Learned estimates of DFT results for materials that may not exist.

* beryllium selenide (BeSe) [No. 186]: ML-r²SCAN+rVV10 estimated least direct gap 4.40 eV
* strontium neptunium fluoride (Sr2NpF8) [No. 12]: ML-DFT-HSE06 estimated least direct gap 3.98 eV
* Sc2SiO5 [No. 58]: ML-DFT-HSE06 estimated least direct gap 6.27 eV
* K2AcIO6 [Fm-3m]: ML-DFT-r2SCAN estimated least direct gap 3.48 eV
* C13Li10N4 [No. 9]: ML-DFT-HSE06 estimated least direct gap 2.23 eV
* Na2TlSbS3 [No. 198]: ML-DFT-PBEsol estimated least direct gap 1.98 eV
* Zn2ScSbS6 [R3]: ML-DFT-HSE06 estimated least direct gap 1.49 eV
* Al2SnS4 [I422]: ML-DFT-HSE06 estimated least direct gap 2.60 eV
* La2MgZrO6 [P-1]: ML-r²SCAN+U estimated least direct gap 4.84 eV
* K2W3Mo3Te3Se3 [No. 174]: ML-DFT-r2SCAN estimated least direct gap 0.36 eV
* C3H7CaN2O2S [No. 2]: ML-r²SCAN+rVV10 estimated least direct gap 3.99 eV
* SnV2O6 [Pnma]: ML-DFT-HSE06 estimated least direct gap 2.23 eV